Properties predicted by machine learning for known or invented materials:

Within ML-r²SCAN with HSE06 band edges, Ta5B6 on InAlAs2(001) (remark: this method failed a lab check) is found to have an electron barrier of 0.65 eV.

Within ML-r²SCAN with HSE06 band edges, MgB2 on c-BN(110) (remark: this method failed a lab check) is found to have an electron barrier of 2.59 eV.

Within ML-r²SCAN with HSE06 band edges, Si(111) with a Nb6C5 overlayer, with Ba segregation (remark: this method failed a lab check) is found to have an electron barrier of 0.28 eV.

c-BN(110) with a Zr3Ir overlayer was studied in ML-r²SCAN with HSE06 band edges (remark: this method failed a lab check), where its electron barrier equals 3.15 eV.

Within ML-r²SCAN with HSE06 band edges, Ga2AsP(110) with an IrGa overlayer (remark: this method failed a lab check) is found to have an electron barrier of 1.09 eV.

Within ML-r²SCAN with HSE06 band edges, Si(111) with a HfZn2 overlayer (remark: this method failed a lab check) is found to have an electron barrier of 0.37 eV.

GaAs(001) with a CuGa2 overlayer was studied in ML-r²SCAN with HSE06 band edges (remark: this method failed a lab check), where its electron barrier equals 0.74 eV.

AlN(0001) with a MgIn overlayer was studied in ML-r²SCAN with HSE06 band edges (remark: this method failed a lab check), where its electron barrier equals 2.51 eV.

Within ML-r²SCAN with HSE06 band edges, ZnSe(001) with a ScIn3 overlayer (remark: this method failed a lab check) is found to have an electron barrier of 0.54 eV.

AlGaN2(0001) with an Y5Ge3 overlayer was studied in ML-r²SCAN with HSE06 band edges (remark: this method failed a lab check), where its electron barrier equals 0.83 eV.

Within ML-r²SCAN with HSE06 band edges, α-Ga2O3(0001) with an Y3Au2 overlayer (remark: this method failed a lab check) is found to have an electron barrier of 0.00 eV.

Within ML-r²SCAN with HSE06 band edges, ZnO(10-10) with a Ti2Cu3 overlayer (remark: this method failed a lab check) is found to have an electron barrier of -0.25 eV.